Machine-learning estimates, not calculations

| Crystal | Case | Theory | Migration barrier [eV] |
|---|---|---|---|
| bcc W | phosphorus–vacancy pair moving on the tungsten sublattice | estimated r2SCAN meta-GGA | 1.93 |